Estimates, from a fitted model

For each compound: ML-estimated out-of-plane lattice constant [Angstrom]; ML-estimated Young's modulus [GPa]; ML-estimated Debye temperature Θ_D [K]; ML-estimated mean atomic volume [Å³]; ML-estimated melting point [K]
tetragonal MgNa5SeO2 (space group P4/mmm) | 8.88 60 374 17.69 1223
hexagonal Mo6Li2Se6 (space group P63/m) | 4.230 51 221 20.3 1244
SmNbCo11 (space group I4/mmm) | 6.10 175 369 13.05 1560
Li8CeTe6 (space group R-3) | 10.76 39.7 221 25.3 1185
Hf3GeC2 (space group P63/mmc) | 16.77 305 445 14.49 2921
tetragonal GaSmGe (space group I41md) | 13.95 124 353 21.3 1516
tetragonal CrTi10O5 (space group I4/mcm) | 6.69 239 545 12.36 2080
trigonal Tl2Si3SnO9 (space group P-3c1) | 10.78 115 390 14.28 1369
tetragonal Co4Zr3Si6 (space group P42/mbc) | 6.47 280 538 13.84 1937